These calculated values have been blurred a little, so none is exact.

Based on approximate r2SCAN, the Qd for Pt migration by the vacancy mechanism in Au (Fm-3m, fcc, on Au's site, paired with a vacancy of Au) is estimated at about 1.40 eV.
The entry for V_{Al}-mediated Sn_{Al} diffusion in Al records the approximate r2SCAN Qd as about 1.48 eV.
As for vacancy-mediated vanadium diffusion on the iridium sublattice in Ir, the Qd with approximate r2SCAN comes out at about 4.22 eV.
Modelling V_{Rh}-mediated Ag_{Rh} diffusion in Rh with approximate r2SCAN, one finds that the Qd is 3.2 eV.
We report the approximate r2SCAN Qd for V_{Rh}-mediated Re_{Rh} diffusion in Rh as about 4.64 eV.
We report the approximate r2SCAN Qd for Au migration by the vacancy mechanism in Ti (P63/mmc, hcp, on Ti's site, paired with a vacancy of Ti) as 3.1 eV.
Within the approximate r2SCAN approximation, the Qd for V_{Ru}-mediated Ag_{Ru} diffusion in Ru takes the value about 4.96 eV.
The approximate r2SCAN prediction for the Qd of V_{Ta}-mediated Zr_{Ta} diffusion in bcc Ta is about 3.31 eV.
The approximate r2SCAN data give the Qd for V_{Co}-mediated In_{Co} diffusion in hcp Co as 2.7 eV.
If you need the Qd for V_{Rh}-mediated W_{Rh} diffusion in Rh, approximate r2SCAN gives about 3.75 eV.
